Output of a DFT surrogate for possibly hypothetical materials (not first-principles results)

According to ML-r²SCAN+rVV10, Bi2Te2S(0001) on top of cubic ZnS(110) (remark: this method failed a lab check) has a work of separation of 0.24 J/m². At the ML model of a dielectric-dependent hybrid + SOC level, the SrSnO3/La0.5Bi0.5In0.5Y0.5O3 heterojunction, strained to SrHf0.75Ti0.25O3 (001) (remark: this method failed a lab check) shows a hole barrier from the first layer into the second of -1.51 eV. At the ML-DFT-r2SCAN level, potassium bismuth vanadium oxide (K3Bi2V3O12) (C2/c) shows an energy of formation of -2.27 eV per atom. At the ML model of the study of adsorption in HSE06+D4 (starting from r²SCAN's structures) level, the (10-14) surface of Ta3C2Se2 (P-3m1) shows an adsorption energy of H by HSE06+D4 of -0.28 eV. According to ML-RPBE, the (110) surface of Ac2Ta2Ti2As2O15 (P42nm) has an adsorption energy of H by RPBE of 0.12 eV. According to ML-r²SCAN+D3, amorphous gallium-antimony-selenium (37 at.% Ga, 18 at.% Sb and 45 at.% Se) (remark: a learned potential made the glass) has a predicted gap without tail states of 1.61 eV. At the ML-DFT-r2SCAN level, BaCaCu2F8 (I-4) shows a bulk modulus of 64 GPa. At the ML-DFT-r2SCAN level, Ir1 K7 La1 O24 Ta7 (F222) shows an electronic permittivity of 5.30. At the ML model of the study of adsorption in HSE06+D4 (starting from r²SCAN's structures) level, the (110) facet of chromium manganese arsenide (Cr2Mn3As3) (I4/mmm) shows an adsorption energy of H by HSE06+D4 of -0.06 eV. At the ML-r²SCAN with HSE06 band edges level, a N-for-S substitution (N_S) in silver cadmium aluminum sulfide (AgCd2AlS4) (I-42m) (remark: further charges may be stable) shows a transition level above valence band (0/-1) of 0.83 eV. At the ML-RPBE level, the (001) facet of Ru4Cd3 intermetallic (I4/mmm) shows an adsorption energy of H by RPBE of 0.26 eV. According to ML-DFT-r2SCAN, B6 La5 Nd1 O18 (P321) (remark: 4f levels left out) has a predicted band gap of 5.15 eV. According to ML-r²SCAN+rVV10, amorphous zirconium-antimony (55 at.% Zr and 45 at.% Sb) (remark: a learned potential made the glass) has a formation energy of -0.56 eV/atom. At the ML-DFT-r2SCAN level, a dilute P dopant in Cu shows a heat of solution from its element of 0.19 eV. At the ML-r²SCAN+rVV10 level, C14H10FNOIr (P-1) shows a hole mass of 9.4 m_e. According to an ML model of a dielectric-dependent hybrid + SOC, β-Al0.75Ga1.25O3/β-AlGaO3 on β-Al0.75In0.5Ga0.75O3(−201) (remark: this method failed a lab check) has an electron barrier from the first layer into the second of 0.25 eV. According to ML-DFT-r2SCAN, amorphous cobalt-tungsten-phosphorus (56 at.% Co, 22 at.% W and 22 at.% P) (remark: a learned potential made the glass) has a density of 11.25 g/cm³. At the ML-DFT-r2SCAN level, a-HfO2 with a crystalline W3Zr overlayer (remark: a learned potential made the glass) shows a unrelaxed work of separation of 3.49 J/m². According to ML-r²SCAN with HSE06 band edges, AuCu3 on Ge(110) (remark: this method failed a lab check) has an electron barrier of 0.59 eV. At the ML-HSE06 + SOC level, the Al0.125Ga0.875As0.4375Sb0.5625/AlGaSb (Al fraction 0.25) heterojunction, strained to GaAs (001) (remark: this method failed a lab check) shows a hole barrier from the first layer into the second of -0.38 eV. At the ML-RPBE level, the (01-11) facet of Ag2Hg2In intermetallic (P-3m1) shows an adsorption energy of H by RPBE of 0.58 eV. At the ML-DFT-r2SCAN level, K6CrSiO8 (I41/amd) (at 300 K) shows an isotopically pure lattice thermal conductivity of 0.98 W/(m K). According to ML-DFT-HSE06, beryllium hafnium nitride (BeHfN2) (P2_1/c) has a predicted band gap of 2.92 eV. According to ML-r²SCAN+rVV10, Ag1 As1 Ga2 S2(116) (I-4m2) (from the bulk band edges) has an ionization potential of 5.42 eV.